Estimates from a network trained on simulations for possibly hypothetical materials.

[ML-r2SCAN] TaMnRh4W3 (space group Pmm2): largest local moment = 3.6 μ_B